A fitted model's guesses for real and hypothetical materials:

ML-r²SCAN with HSE06's shift run on amorphous Co69Ti31 oxide (remark: a learned potential made the glass; this method failed a lab check) finished: predicted Tauc optical gap = 3.83 eV
ML-vdW-DF-cx run on orthorhombic NdTe₃ (space group No. 63) finished: E_form = -1.02 eV/atom
ML-r²SCAN run on tetragonal Ag₂Sb₂₈Pt₁₄AuS₆ (space group No. 111) finished: predicted band-gap energy = 0.00 eV
ML-r²SCAN run on hexagonal Nb₂Rh₃Ga (space group No. 194), (112̄0) facet finished: work function = 4.37 eV
ML-HSE06 + spin-orbit coupling run on Ga₀.₆₂₅In₀.₃₇₅As–Hg₀.₂₅Cd₀.₇₅S₀.₃₇₅Se₀.₆₂₅ heterointerface on a (110) InP substrate (remark: this method failed a lab check) finished: valence-band edge of In₀.₃₇₅Ga₀.₆₂₅As above that of Hg₀.₂₅Cd₀.₇₅S₀.₃₇₅Se₀.₆₂₅ = 0.71 eV
ML-r²SCAN run on tetragonal Hf₃Ti₃VWN₈ (space group No. 115) finished: E_form = -1.65 eV/atom
ML-r²SCAN run on V (space group P6/mmm), dilute Ca solute finished: ΔH_sol (elemental solute reference) = 3.26 eV
ML-r²SCAN run on cubic V₆MoAg (space group No. 200) finished: shear modulus of elasticity = 70 GPa
ML-r²SCAN+rVV10 run on palladium disulfide monolayer/antimony(011̄2) interface finished: unrelaxed work of adhesion = 0.36 J/m²
ML-r²SCAN run on glassy Ta₂O₅-GeO₂ (molar ratio 65.3:34.7) (remark: a learned potential made the glass) finished: low-frequency dielectric constant = 15.5
ML-r²SCAN run on 4H-SiC(0001) contacted by HfNi₂Ga finished: interface energy E_int = 1.48 J/m²
ML-r²SCAN+rVV10 with HSE06 band edges run on silver(111) (Fm3̄m)/niobium pentoxide (001) (C2/c) interface (remark: this method failed a lab check) finished: n-type barrier height = 0.16 eV
ML-r²SCAN run on tetragonal CuEr₃Al₁₂ (space group No. 123) finished: plasma frequency = 5.06 eV
ML-r²SCAN run on monoclinic Si₃Te₈Pd₅Pb (space group No. 15), neutral Pd vacancy defect, Pd-rich limit finished: formation energy E_f = 1.59 eV
ML-r²SCAN+rVV10 run on glassy Nb₂O₅-La₂O₃-Al₂O₃ (molar ratio 69:27:4) (remark: a learned potential made the glass) finished: mass density = 4.99 g/cm3
ML-r²SCAN run on rhombohedral TiCr₂C₂ (space group No. 166) finished: shear modulus of elasticity = 105 GPa